crystal; theory; remark; CBO (second layer − the first layer) [eV]
AgTaO3/LaGaO3 on Ba0.5Ca0.5TiO3(001); an ML model of a dielectric-dependent hybrid+SOC; this method failed a lab check; 1.79
β-Al0.75In0.5Ga0.75O3/β-Ga0.5Al1.5O3 heterojunction (substrate: β-Ga2O3(−201)); an ML model of a dielectric-dependent hybrid+SOC; this method failed a lab check; 1.01
AgNbO3/KNbO3 on PbSn0.5Ti0.5O3(001); an ML model of a dielectric-dependent hybrid+SOC; this method failed a lab check; -0.03
La0.5Bi0.5Al0.25Sc0.75O3/NaSbO3 heterojunction (substrate: Ba0.5Ca0.5TiO3(001)); an ML model of a dielectric-dependent hybrid+SOC; this method failed a lab check; -2.02
KNbO3/YInO3 heterojunction (substrate: KTaO3(001)); an ML model of a dielectric-dependent hybrid+SOC; this method failed a lab check; 1.95
KTaO3/AgNbO3 on AgTaO3(001); an ML model of a dielectric-dependent hybrid+SOC; this method failed a lab check; -0.61
β-Al0.25In0.25Ga1.5O3/β-AlGaO3 on β-Al1.25In0.25Ga0.5O3(010); an ML model of a dielectric-dependent hybrid+SOC; this method failed a lab check; 1.17
YScO3/Ba0.5Pb0.5Hf0.25Ti0.75O3 on LaGaO3(001); an ML model of a dielectric-dependent hybrid+SOC; this method failed a lab check; -3.38
β-Al0.75Ga1.25O3/β-Al1.5Ga0.5O3 on β-Al0.5Ga1.5O3(001); an ML model of a dielectric-dependent hybrid+SOC; this method failed a lab check; 0.66
β-Ga2O3/β-Al1.5In0.5O3 on β-Al0.75Ga1.25O3(010); an ML model of a dielectric-dependent hybrid+SOC; this method failed a lab check; 0.78
β-AlGaO3/β-Al0.75Ga1.25O3 on β-Al0.25Ga1.75O3(010); an ML model of a dielectric-dependent hybrid+SOC; this method failed a lab check; -0.32
NaSbO3/LaScO3 heterojunction (substrate: PbZrO3(001)); an ML model of a dielectric-dependent hybrid+SOC; this method failed a lab check; 3.86